Properties predicted by machine learning for real and hypothetical materials.

[ML-r²SCAN with HSE06 band edges] CaAg2F8 in I422, Ag on F's site, in the growth that favours it most (remark: further charges may be stable): formation energy with the Fermi level at midgap = 1.54 eV
[ML-r²SCAN+rVV10 with HSE06 band edges] Mg3CdO4 in Pmn2_1, Cd-site Pr (Pr_Cd), at the allowed chemical potentials that minimize its formation energy (remark: further charges may be stable): formation energy with the Fermi level at midgap = -0.09 eV
[an ML model of the study of a defect (r²SCAN, against HSE06's band edges, with one trapped carrier's self-interaction removed)] SrAcNpN4 in I4mm, Li on Sr's site (remark: further charges may be stable): defect formation energy at mid-gap under the most favorable growth conditions = 1.72 eV
[an ML model of the study of a defect (r²SCAN, against HSE06's band edges)] SiC in F-43m, Sb on Si's site (remark: further charges may be stable): defect formation energy at mid-gap under the most favorable growth conditions = 2.30 eV
[ML-r²SCAN with HSE06 band edges] Sr5Tl4Ga6As10 in P21, As vacancy, in the growth that favours it most (remark: further charges may be stable): formation energy with the Fermi level at midgap = 1.40 eV
[ML-r²SCAN with HSE06 band edges] YCrN3 in C2/c, C on N's site, in the growth that favours it most (remark: further charges may be stable): formation energy with the Fermi level at midgap = 2.26 eV
[ML-r²SCAN with HSE06 band edges] MgNiSnO4 in Imma, native O interstitial (O_i), at the allowed chemical potentials that minimize its formation energy (remark: further charges may be stable): formation energy with the Fermi level at midgap = 2.97 eV
[ML-r²SCAN+rVV10 with HSE06 band edges] Zn3Cd3Se2S4 in Fdd2, Se-site N (N_Se), at the allowed chemical potentials that minimize its formation energy (remark: further charges may be stable): formation energy with the Fermi level at midgap = 2.43 eV
[ML-r²SCAN with HSE06 band edges] BaMg3TiN4 in Cm, Ti-site Ta (Ta_Ti), at the allowed chemical potentials that minimize its formation energy (remark: further charges may be stable): formation energy with the Fermi level at midgap = -0.16 eV
[ML-r²SCAN with HSE06 band edges] MgO in Fm-3m, Ni on Mg's site, in the growth that favours it most (remark: further charges may be stable): formation energy with the Fermi level at midgap = 0.21 eV
[ML-r²SCAN with HSE06 band edges] aluminium arsenide in F-43m, As monovacancy (V_As), at the allowed chemical potentials that minimize its formation energy (remark: further charges may be stable): formation energy with the Fermi level at midgap = 3.07 eV
[ML-r²SCAN with HSE06 band edges] magnesium orthovanadate in R-3m, Mg-site Li (Li_Mg), at the allowed chemical potentials that minimize its formation energy (remark: further charges may be stable): formation energy with the Fermi level at midgap = 0.79 eV
[ML-r²SCAN+rVV10 with HSE06 band edges] Sr3ZnSe4 in P-43m, Sr on Zn's site, in the growth that favours it most (remark: further charges may be stable): formation energy with the Fermi level at midgap = 0.76 eV
[an ML model of the study of a defect (r²SCAN, against HSE06's band edges)] Mg2Ni3O8 in C2/m, Co on Ni's site (remark: further charges may be stable): defect formation energy at mid-gap under the most favorable growth conditions = 0.14 eV
[ML-r²SCAN with HSE06 band edges] Te4As4RuRh2 in Pbca, Te vacancy, in the growth that favours it most (remark: further charges may be stable): formation energy with the Fermi level at midgap = 2.66 eV
[ML-r²SCAN with HSE06 band edges] scandium pyrosilicate in C2/m, Si-site P (P_Si), at the allowed chemical potentials that minimize its formation energy (remark: further charges may be stable): formation energy with the Fermi level at midgap = -0.26 eV